Surrogate-model predictions

Within ML-r2SCAN+rVV10, a V₂O₅(001) (P2₁/m)/TeO₂(101) (P4₁2₁2) junction is found to have a work of separation of 0.2 J/m².
a Ti₂N(110) (P4₂/mnm)/Ag(110) (Fm3̄m) junction was studied in ML-r2SCAN+rVV10, where its work of separation equals 3 J/m².
a LaCuO₂(011̄2) (R3̄m)/AlGaN₂(010) (Pmc2₁) [wurtzite (10-10)] junction was studied in ML-r2SCAN+rVV10, where its work of separation equals 1.3 J/m².
Within ML-r2SCAN+rVV10, a V₃Sb(111) (Pm3̄n)/InN(0001)A (P6₃mc) junction (remark: this method failed a lab check: work of separation) is found to have a work of separation of 4.2 J/m².